Machine-learning estimates, not calculations

{"formula": "monoclinic HfO2", "sg": "P21/c", "case": "substitutional Al on the Hf site in the first coordination shell of Li substituting for Hf", "xc": "surrogate HSE06", "remark": "shallow levels aren't counted", "transition level below conduction band (-1/-2) [eV]": 4.37}
{"formula": "beta-Ga2O3", "sg": "C2/m", "case": "N interstitial directly beside a single In atom replacing Ga", "xc": "surrogate HSE06", "remark": "shallow levels aren't counted", "+1/0 level below the conduction band minimum [eV]": 1.87}
{"formula": "α-quartz GeO2", "sg": "P3121", "case": "P on the O site paired with a Fe_i interstitial", "xc": "ML-HSE06", "remark": "shallow levels aren't counted", "ε(+4/+3) measured down from the conduction band edge [eV]": 5.01}
{"formula": "zinc-blende SiGe", "case": "nearest-neighbour pair of the Mg-on-Si substitution and the Sc-on-Ge substitution, an ordered alloy", "xc": "estimated HSE06", "remark": "shallow levels aren't counted", "E_C − ε(-1/-2) [eV]": 0.32}
{"formula": "fluorite CaF2", "case": "F vacancy beside In substituting for Ca", "xc": "estimated HSE06", "remark": "shallow levels aren't counted", "distance of the -1/-2 level below the conduction band [eV]": 0.4}
{"formula": "bulk 2H-MoS2", "case": "As on S's site next to a vacancy of S", "xc": "ML-predicted HSE06", "remark": "shallow levels aren't counted", "+1/0 thermodynamic level below the CBM [eV]": 1.44}
{"formula": "wurtzite AlN", "case": "magnesium replacing an aluminum atom beside substitutional arsenic on the nitrogen sublattice", "xc": "ML-HSE06", "remark": "shallow levels aren't counted", "CBM-referenced depth of ε(+4/+3) [eV]": 5.15}
{"formula": "c-In2O3", "case": "first-neighbour pair formed by one Li atom in an interstitial position and the N interstitial", "xc": "ML-predicted HSE06", "remark": "shallow levels aren't counted", "CBM-referenced depth of ε(+2/+1) [eV]": 0.99}
{"formula": "α-quartz SiO2", "sg": "P3221", "case": "nearest-neighbour configuration of one H atom in an interstitial position and a single Re atom replacing Si", "xc": "surrogate HSE06", "remark": "shallow levels aren't counted", "energy of the -1/-2 transition below the conduction band bottom [eV]": 0.2}
{"formula": "cubic BN", "case": "substitutional Ga on the B sublattice next to Re on the B site", "xc": "ML-HSE06", "remark": "shallow levels aren't counted", "+2/+1 level below the conduction band minimum [eV]": 3.27}
{"formula": "monoclinic ZrO2", "sg": "P21/c", "case": "complex of the S_O substitutional defect and Se substituting for O at nearest-neighbour separation", "xc": "ML-HSE06", "remark": "shallow levels aren't counted", "+2/0 transition level relative to the CBM (downward) [eV]": 2.93}
{"formula": "2H-WS2", "sg": "P63/mmc", "case": "single Ag atom replacing W next to a single F atom replacing S", "xc": "estimated HSE06", "remark": "shallow levels aren't counted", "ε(-1/-2) measured down from the conduction band edge [eV]": 0.63}
{"formula": "rutile SnO2", "case": "nearest-neighbour pair of substitutional Ni on the Sn site and Nb on the Sn sublattice", "xc": "ML-HSE06", "remark": "shallow levels aren't counted", "E_C − ε(0/-1) [eV]": 1.48}
{"formula": "theta-Al2O3", "case": "complex formed by Al-site Mg and vanadium in an interstitial position", "xc": "ML-predicted HSE06", "remark": "shallow levels aren't counted", "double donor level (2+/+) below Ec [eV]": 6.46}
{"formula": "diamond cubic Si", "sg": "Fd-3m", "case": "Be on Si's site next to Be on Si's site", "xc": "ML-predicted HSE06", "remark": "shallow levels aren't counted", "-1/-2 level below the conduction band minimum [eV]": 0.93}
{"formula": "orthorhombic Si2N2O", "case": "complex of S substituting for N and Se at a N site", "xc": "surrogate HSE06", "remark": "shallow levels aren't counted", "ε(+2/0) measured down from the conduction band edge [eV]": 2.54}
{"formula": "wurtzite ZnO", "case": "Fe interstitial beside B on the Zn site", "xc": "surrogate HSE06", "remark": "shallow levels aren't counted", "+4/+3 thermodynamic level below the CBM [eV]": 2.51}
{"formula": "rutile TiO2", "sg": "P42/mnm", "case": "Hf_Ti-Re_Ti pair", "xc": "ML-HSE06", "remark": "shallow levels aren't counted", "energy of the +2/+1 transition below the conduction band bottom [eV]": 0.91}
{"formula": "zinc-blende CdTe", "sg": "F-43m", "case": "As on Te's site next to I on Te's site", "xc": "ML-HSE06", "remark": "shallow levels aren't counted", "distance of the +2/0 level below the conduction band [eV]": 1.51}
{"formula": "cubic Y2O3", "sg": "Ia-3", "case": "Ge_Y substitutional defect immediately neighbouring an interstitial Fe atom", "xc": "estimated HSE06", "remark": "shallow levels aren't counted", "E_C − ε(-1/-2) [eV]": 0.64}
{"formula": "zinc-blende AlAs", "case": "oxygen atom at an interstitial site beside sulfur in place of one arsenic atom", "xc": "ML-HSE06", "remark": "shallow levels aren't counted", "transition level below conduction band (+1/-1) [eV]": 0.03}
{"formula": "zinc-blende GaAs", "sg": "F-43m", "case": "La on Ga's site next to Li on Ga's site", "xc": "surrogate HSE06", "remark": "shallow levels aren't counted", "ε(-1/-2) measured down from the conduction band edge [eV]": 0.93}
{"formula": "crystalline InGaZnO4, with Ga and Zn ordered in rows", "case": "Al substituting for Ga and Sr on the In sublattice side by side", "xc": "surrogate HSE06", "remark": "shallow levels aren't counted", "CBM-referenced depth of ε(+1/0) [eV]": 2.77}